Learned estimates of DFT results for known or invented materials.

- monoclinic Cu3O16P4Sr3 [P2_1/c]: ML-r²SCAN (remark: without LO-TO splitting) highest Γ-point phonon frequency 1158 cm^-1
- orthorhombic AgF5Zn2 [Cmcm]: ML-r2SCAN0 (remark: without LO-TO splitting) highest Γ-point phonon frequency 503 cm^-1
- cubic F9GeNOTi [P2_13]: ML-r²SCAN (remark: without LO-TO splitting) highest Γ-point phonon frequency 1635 cm^-1
- tetragonal Cu2GaMnSe4 [I-42m]: ML-r²SCAN (remark: without LO-TO splitting) highest Γ-point phonon frequency 250 cm^-1
- AlPO3 [R3]: ML-r2SCAN+U (remark: without LO-TO splitting) highest Γ-point phonon frequency 991 cm^-1
- orthorhombic IO2P [Cmcm]: ML-r2SCAN+rVV10 (remark: without LO-TO splitting) highest Γ-point phonon frequency 1236 cm^-1
- tetragonal IrPt2S3Te3 [I4/mmm]: ML-r²SCAN (remark: without LO-TO splitting) highest Γ-point phonon frequency 347 cm^-1
- tetragonal GeO12Pb4Ti3 [I4mm]: ML-r²SCAN (remark: without LO-TO splitting) highest Γ-point phonon frequency 820 cm^-1
- orthorhombic BiCdSbSr2 [Cmc2_1]: ML-r2SCAN+rVV10 (remark: without LO-TO splitting) highest Γ-point phonon frequency 166 cm^-1
- rhombohedral Ag3Na2P2Rb [R-3m]: ML-r2SCAN+rVV10 (remark: without LO-TO splitting) highest Γ-point phonon frequency 312 cm^-1
- tetragonal Fe2O6Rh [P4_2/mnm]: ML-r2SCAN+U (remark: without LO-TO splitting) highest Γ-point phonon frequency 694 cm^-1
- tetragonal BeMoO4 [I-4]: ML-r²SCAN (remark: without LO-TO splitting) highest Γ-point phonon frequency 1015 cm^-1